Estimated by a model fitted to DFT

the Bi2Se3(0001)/Hf2N2S(01-11) interface was studied in ML-predicted r²SCAN+rVV10, where its work of separation W_sep equals 0.27 J/m^2. the NiSi(210)/Cd(0001) interface was studied in ML-predicted r²SCAN+rVV10 (remark: this method has passed no lab check, and failed one on pairs that react), where its work of separation W_sep equals 1.83 J/m^2. Fm-3m InTe(111) on Fm-3m ScB12(100) was studied in ML-predicted r²SCAN+rVV10, where its work of separation W_sep equals 1.48 J/m^2. Within ML-predicted r²SCAN+rVV10, the α-cristobalite-type SiO2(111)/Nb(110) interface (remark: this method failed a lab check: a work of adhesion's change between two substrates) is found to have a work of separation W_sep of 1.53 J/m^2. Within ML-predicted r²SCAN+rVV10, the YSe(100)/LiI(100) interface (remark: this method failed a lab check: work of separation) is found to have a work of separation W_sep of 0.78 J/m^2. the CaTi2O4(010)/SrSn(010) interface was studied in ML-predicted r²SCAN+rVV10, where its work of separation W_sep equals 1.26 J/m^2. the NiGe(101)/TiO2(110) [P42/mnm] interface was studied in ML-predicted r²SCAN+rVV10 (remark: this method failed a lab check: work of separation), where its work of separation W_sep equals 1.05 J/m^2. Within ML-predicted r²SCAN+rVV10, the CdF2(111)/CuPd(110) interface (remark: this method failed a lab check: a work of adhesion's change between two substrates) is found to have a work of separation W_sep of 0.83 J/m^2. the Ir2P(110)/Bi2GeO5(100) interface was studied in ML-predicted r²SCAN+rVV10 (remark: this method failed a lab check: work of separation), where its work of separation W_sep equals 1.55 J/m^2. Within ML-predicted r²SCAN+rVV10, the TiB2(10-11)/LaCu2(10-10) interface is found to have a work of separation W_sep of 3.11 J/m^2. the Ni3P(101)/Ca3VN3(010) interface was studied in ML-predicted r²SCAN+rVV10 (remark: this method failed a lab check: work of separation), where its work of separation W_sep equals 1.97 J/m^2. Within ML-predicted r²SCAN+rVV10, the Mg(10-10)/Cu2ZnSiS4(110) interface (remark: this method failed a lab check: work of separation) is found to have a work of separation W_sep of 0.76 J/m^2. Within ML-predicted r²SCAN+rVV10, the BaAg5(10-10)/TiO2(100) [P42/mnm] interface (remark: this method failed a lab check: work of separation) is found to have a work of separation W_sep of 1.31 J/m^2. Within ML-predicted r²SCAN+rVV10, I4/mmm In(110) on Cmc21 Mg2PN3(100) (remark: this method failed a lab check: work of separation) is found to have a work of separation W_sep of 0.72 J/m^2. the Co-terminated CoSi(111)/Os(0001) interface was studied in ML-predicted r²SCAN+rVV10 (remark: this method has passed no lab check, and failed one on pairs that react), where its work of separation W_sep equals 4.07 J/m^2. Within ML-predicted r²SCAN+rVV10, the GaPO4(01−12)/Sr(001) interface (remark: this method failed a lab check: a work of adhesion's change between two substrates) is found to have a work of separation W_sep of 2.19 J/m^2.